Q: What does ML-r2SCAN+rVV10 with HSE06 band edges give for Co₂Al₉(001) on top of MgPSe₃(0001), lattice match 2 (remark: this method failed a lab check)?
A: The electron barrier is 1.5 eV.

Task: estimate the ML-r2SCAN+rVV10 with HSE06 band edges result for Bi₃Se₄(0001) on top of Y₃TaO₇(110), lattice match 2 (remark: this method failed a lab check).
Answer: electron barrier 2.0 eV

Q: What does ML-r2SCAN+rVV10 with HSE06 band edges give for Hf₃AlN(001) on top of MgSe(100) (remark: this method failed a lab check)?
A: The electron barrier is 0.0 eV.

Task: estimate the ML-r2SCAN+rVV10 with HSE06 band edges result for Ni₃P(110) on top of NbBO₄(110) (remark: this method failed a lab check).
Answer: electron barrier 0.6 eV

Q: What does ML-r2SCAN+rVV10 with HSE06 band edges give for P63/mmc Nb2AlC(0001) on Pbam Ca2SnO4(010) (remark: this method failed a lab check)?
A: The electron barrier is 0.7 eV.

Q: What does ML-r2SCAN+rVV10 with HSE06 band edges give for Nb₅Se₄(110) on top of ZrSe₂(0001) (remark: this method failed a lab check)?
A: The electron barrier is 0.2 eV.

Q: What does ML-r2SCAN+rVV10 with HSE06 band edges give for Fm-3m Pd(100) on R-3c MgSiO3(10-14) (remark: this method failed a lab check)?
A: The electron barrier is 3.7 eV.

Task: estimate the ML-r2SCAN+rVV10 with HSE06 band edges result for Cu(110) on top of Ba₃P₂O₈(01-15) (remark: this method failed a lab check).
Answer: electron barrier 2.8 eV

Q: What does ML-r2SCAN+rVV10 with HSE06 band edges give for Pm-3m NbRh3(110) on Pnnm In4Te3(010) (remark: this method failed a lab check)?
A: The electron barrier is 0.2 eV.

Q: What does ML-r2SCAN+rVV10 with HSE06 band edges give for Fm-3m Al(111) on Fm-3m K2Se(111) (remark: this method failed a lab check)?
A: The electron barrier is 1.4 eV.

Task: estimate the ML-r2SCAN+rVV10 with HSE06 band edges result for BaPd(010) on top of CaGa₂As₂(11-20) (remark: this method failed a lab check).
Answer: electron barrier 0.8 eV

Q: What does ML-r2SCAN+rVV10 with HSE06 band edges give for LaPb₃(110) on top of CdO(100) (remark: this method failed a lab check)?
A: The electron barrier is -1.0 eV.